Machine-learning estimates, not calculations

monoclinic HfO2, C_O substitutional defect paired with As substituting for Hf at nearest-neighbour distance by ML-predicted HSE06 (remark: shallow levels aren't counted) → +1/-1 charge-state transition energy above the VBM 2.98 eV